Estimates, from a fitted model

Columns: ML-estimated in-plane lattice constant [Angstrom]; ML-estimated formation enthalpy [eV/atom]; ML-estimated Young's modulus [GPa]
Sm6FeP2 (P-62m, No. 189): 9.1 -0.77 86
MgAl2H7.2F0.8 (P-3m1): 5.28 -0.45 48.0
RuEu (Pm-3m): 3.87 -0.11 76
Nb<sub>3</sub>Ca<sub>2</sub>Na<sub>2</sub>O<sub>10</sub> (I4/mmm): 4.04 -2.93 155
DyB2Rh3 (P6/mmm, No. 191): 5.42 -0.73 287
CuCd<sub>2</sub>Ca<sub>2</sub>P<sub>3</sub> (P6<sub>3</sub>/mmc): 4.13 -0.78 100
O0.8Co6.32W0.1936Ta0.6864 (Pm-3m): 5.81 -0.28 229
HoSbRh (F-43m): 7.1 -1.04 128
Fe<sub>0.87</sub>Ni<sub>0.13</sub>Se (P4/nmm): 3.95 -0.37 53
NbGaRu (P4/nmm): 4.57 -0.42 224
Na<sub>2</sub>CaSe<sub>2</sub> (P-3m1): 4.49 -1.67 52
HfAl<sub>0.97</sub>Zn<sub>2.03</sub> (Pm-3m): 3.88 -0.40 177
Al<sub>0.73</sub>Ta<sub>2</sub>P<sub>0.27</sub>C (P6<sub>3</sub>/mmc): 3.18 -0.65 309
TmSbRu (F-43m): 6.8 -0.77 138
Fe<sub>3</sub>Ga<sub>4</sub>Mn (P4/mmm): 3.93 -0.19 145
Mo<sub>5</sub>Al<sub>2</sub>O<sub>16</sub> (I4/mmm): 6.5 -2.26 93
YDyP<sub>2</sub>O<sub>8</sub> (I4<sub>1</sub>/amd): 7.0 -3.39 160
NiGd<sub>2</sub>P<sub>3</sub> (P6/mmm): 4.56 -1.28 143
CsF<sub>6</sub>Pd (R-3): 8.2 -1.78 22.3
Cu<sub>7</sub>Ga<sub>5</sub>Tb (I4/mmm): 7.7 -0.27 140
BaAl<sub>2</sub>S<sub>4</sub> (Fd-3m): 8.5 -1.79 52
SnAsRh (P-62m): 7.0 -0.46 158
Al<sub>3</sub>Sr<sub>17</sub>O<sub>7</sub> (P4<sub>2</sub>/ncm): 9.0 -1.59 41.8
Cs2InAgF6 (Fm-3m): 8.8 -2.60 45.9
Ba<sub>5</sub>Al<sub>2</sub>In<sub>2</sub>IrBr<sub>0.05</sub>Cl<sub>0.95</sub>O<sub>13</sub> (P6<sub>3</sub>/mmc): 6.22 -2.62 116